Crystal & Symmetry & Case & Method & Remark & Result \\
\hline
Cu2Sb on GaAs(110) & - & - & ML-r²SCAN with HSE06 band edges & this method failed a lab check & electron barrier 0.72 eV \\
Pb$_{0.78}$P$_{0.11}$Al$_{0.11}$O$_{1.22}$ glass & - & - & ML-r²SCAN with HSE06's shift & a learned potential made the glass; this method failed a lab check & estimated Tauc gap 3.00 eV \\
Hf$_{0.72}$La$_{0.14}$Mg$_{0.14}$O$_{1.79}$ glass & - & - & ML-r²SCAN+rVV10 & a learned potential made the glass & density 8.37 g/cm³ \\
Li$_3$BP$_2$Rh$_3$ & #33 & - & ML-r²SCAN & - & estimated band gap 0.00 eV \\
Nb$_2$Au$_2$C$_3$ & #63 & (130) face & ML-r²SCAN & - & work function 4.42 eV \\
AuCu gate on a-HfO$_2$ & - & - & ML-r²SCAN & a learned potential made the glass; this method failed a lab check & effective work function 4.43 eV \\
film of Ni(001) on MoB(110) & - & - & ML-r²SCAN+rVV10 & this method failed a lab check & work of separation 4.44 J/m² \\
Ba$_2$TiO$_4$ & #62 & - & ML-r²SCAN+rVV10 & - & mean lattice thermal conductivity with one isotope of each element at 300 K by the Boltzmann equation in r2SCAN 1.36 W/(m K) \\
Ba$_3$Lu$_2$O$_6$ & #139 & (001) face, from the bulk band edges & ML-HSE & - & ionization energy 5.02 eV \\
amorphous In73Nb27 oxide & - & - & ML-r²SCAN+rVV10 & a learned potential made the glass & formation energy -2.16 eV/atom \\
Sc$_2$GaPd$_3$ & #166 & - & ML-r²SCAN & - & estimated band gap 0.00 eV \\
Zn2SiO4 & R-3 & Al on Si's site & an ML model of the study of a defect (r²SCAN, against HSE06's band edges, with one trapped carrier's self-interaction removed) & further charges may be stable & defect's formation energy in mid-gap, under the growth that favours it 1.39 eV \\
bilayer Bi2TeS2 & - & - & ML-r²SCAN+rVV10 & this method failed a lab check & work of separation 0.278 J/m² \\
ordered MgSe$_{0.5}$Te$_{0.5}$ & #194 & (10$\bar{1}$0) face & ML-r²SCAN+rVV10 & - & surface energy 0.61 J/m2 \\
Rb$_2$BaCeS$_4$ & #10 & - & ML-r²SCAN+rVV10 & - & mean electron mass 29 m_e \\
Pd(001) on K-ended KMgF3(001) (cubic perovskite structure) & - & - & ML-r²SCAN+rVV10 with HSE06 band edges & - & electron barrier 5.69 eV \\
FrLiH$_2$ & #129 & - & ML-HSE & - & estimated band gap 3.50 eV \\
FrCs$_6$TiSn$_2$Po$_8$ & #148 & temperature: 300 & ML-r²SCAN+rVV10 & - & mean lattice thermal conductivity with one isotope of each element at 300 K by the Boltzmann equation in r2SCAN 0.240 W/(m K) \\
film of Re(0001) on 4H-structured SiC(11$\bar{2}$0) & - & - & ML-r²SCAN+rVV10 with HSE06 band edges & - & electron barrier 1.48 eV \\
stannite Cu$_2$CdGeS$_4$ & - & Cu on the Cd site (Cu$_{Cd}$), in the growth that favours it most & ML-r²SCAN with HSE06 band edges & further charges may be stable & formation energy with Fermi level in mid gap 0.14 eV \\
In$_2$SiSePd$_2$ & #2 & - & ML-r²SCAN+rVV10 & - & bulk modulus 70 GPa \\
Ge16Sb3Te21 & R3 & interstitial H, in the growth that favours it most & ML-r²SCAN+rVV10 with HSE06 band edges & further charges may be stable & formation energy with Fermi level in mid gap 1.20 eV \\
trigonal TiS$_2$(0001) grown on monoclinic Pb$_2$O$_3$(10$\bar{1}$) & - & - & ML-r²SCAN+rVV10 with HSE06 band edges & - & valence offset (film less substrate) 0.90 eV \\
Pd & - & dilute limit of Ni doping & ML-r²SCAN & - & heat of solution from its element 0.03 eV \\
monolayer Sb$_2$Te$_3$ in contact with Pb(110) & - & - & ML-r²SCAN+rVV10 & - & unrelaxed work of separation 0.47 J/m² \\
GaTiV2O6 & R3 & - & ML-r²SCAN+U & - & hole mass 7.7 m_e \\
Fm-3m Fe3Al(100) on P-4m2 AlInP2(001) [zincblende (100)] & - & - & ML-r²SCAN+rVV10 with HSE06 band edges & this method failed a lab check & electron barrier 1.05 eV \\
Al$_{0.1875}$Ga$_{0.8125}$As$_{0.8125}$P$_{0.1875}$/GaAsP (P content 31.25%) heterojunction on In$_{0.125}$Ga$_{0.875}$P(110) & - & - & ML-HSE06 + spin-orbit coupling & this method failed a lab check & electron barrier from the first layer into the second 0.07 eV \\
BiSc$_{0.5}$In$_{0.5}$O$_3$/LaGa$_{0.5}$Sc$_{0.5}$O$_3$ heterojunction on SrZrO$_3$(001) & - & - & an ML model of a dielectric-dependent hybrid + spin-orbit coupling & this method failed a lab check & electron barrier from the first layer into the second 2.01 eV \\
amorphous Hf0.9Sn0.1O2 on GaSb & - & - & ML-r²SCAN with hybrid band edges & a learned potential made the glass; this method failed a lab check & electron barrier 1.90 eV \\
AlZr$_6$N$_8$ & #225 & - & ML-r²SCAN & - & estimated band gap 0.00 eV \\
Sr$_2$Ga$_2$Se$_5$ & #33 & missing Ga atom (V$_{Ga}$), in the growth that favours it most & ML-r²SCAN+rVV10 with HSE06 band edges & further charges may be stable & formation energy with Fermi level in mid gap 1.31 eV \\